ML-r2SCAN with HSE06 band edges predicts that indium on the selenium site in lithium indium selenide (LiIn5Se8) (space group F-43m) (remark: further charges may be stable) has a transition level above valence band (+1/0) of 0.93 eV.
ML-DFT-r2SCAN predicts that amorphous Bi23Sb7Se70 (remark: a learned potential made the glass) has a static dielectric constant of 23.6.
ML-DFT-r2SCAN predicts that a (011)-oriented surface of calcium zinc silicide (Ca2ZnSi) (space group Amm2) has a surface energy of 0.79 J/m2.
ML-r2SCAN+rVV10 predicts that Hg4TeSe3 (space group R3m) has a bulk modulus of 48.8 GPa.
ML-r2SCAN+U predicts that cesium tetrachlorocobaltate(II) (space group Pnma) has a mean electron mass of 27.4 m_e.
ML-DFT-r2SCAN predicts that intermetallic CsLaMg4Pt2 (space group Amm2) has a shear modulus of 16.9 GPa.
ML-DFT-r2SCAN predicts that BiTaO4 (space group Pba2) has a hole mass of 2.51 m_e.
ML-DFT-r2SCAN gives the (113) surface of Ni2BeAl (space group P4/mmm) an adsorption energy of O by r2SCAN of -1.36 eV.
ML-r2SCAN+rVV10 predicts that Al2O3-La2O3-B2O3 glass (molar ratio 42:35:23) (remark: a learned potential made the glass) has a formation energy of -3.32 eV/atom.
ML-DFT-HSE06 predicts that SiO2-La2O3-Ta2O5 glass (molar ratio 92.5:4.8:2.7) (remark: a learned potential made the glass) has an estimated gap with tail states of 5.80 eV.
an ML model of the study of a defect (r2SCAN+rVV10, against HSE06's band edges) predicts that Mn on Ga's site in AgGaTeS (space group Cc) (remark: further charges may be stable) has a defect's formation energy in mid-gap, under the growth that favours it of 0.32 eV.
ML-HSE06 + spin-orbit coupling predicts that GaSb/In0.375Al0.625As0.5625P0.4375 on InAs(001) (remark: this method failed a lab check) has an electron barrier from the first layer into the second of -0.11 eV.
ML-r2SCAN with HSE06 band edges gives a TiIr contact on AlP(110) (remark: this method failed a lab check) an electron barrier of 0.61 eV.
an ML model of a dielectric-dependent hybrid + spin-orbit coupling gives β-Al0.75In0.25GaO3/β-Al0.5In0.5GaO3 on β-AlGaO3(010) (remark: this method failed a lab check) a hole barrier from the first layer into the second of -0.22 eV.
ML-r2SCAN+U gives the (10-2) MgMnB2O5 surface (space group P-1) an ionization energy of 5.35 eV.
ML-PBEsol+U predicts that YIrO4 (space group P21/c) (remark: without LO-TO splitting) has a top optical phonon of 724 cm-1.
ML-DFT-r2SCAN predicts that Ga0.69Si0.31O1.18N0.31 glass (remark: a learned potential made the glass) has a formation energy of -2.12 eV/atom.
ML-DFT-r2SCAN gives the (111) surface of Cr15Ga6Ge4Mo15 (space group Pmm2) a work function of 4.25 eV.
ML-r2SCAN+rVV10 gives potassium beryllium chloride (K3BeCl5) (space group I4/mcm) (remark: without LO-TO splitting) a top optical phonon of 606 cm-1.
ML-DD-r2SCANH with spin-orbit coupling predicts that LaLuSO2 (space group P-1) has an estimated band gap of 4.68 eV.
ML-r2SCAN with HSE06 band edges gives a hydrogen-for-sulfur substitution in silicon disulfide (space group I-42d) (in the growth environment that most promotes this defect) (remark: further charges may be stable) a formation energy with Fermi level in mid gap of 1.73 eV.
ML-r2SCAN+rVV10 predicts that P2/c InNbO4(110) on F-43m BeSe(100), fit 2 (remark: this method failed a lab check) has a work of separation of 1.55 J/m².
ML-DFT-r2SCAN predicts that PdP2O7 (space group P-1) has a shear modulus of 43.0 GPa.
ML-DFT-r2SCAN predicts that intermetallic LaY5Ag4 (space group P4/mmm) has a bulk modulus of 57 GPa.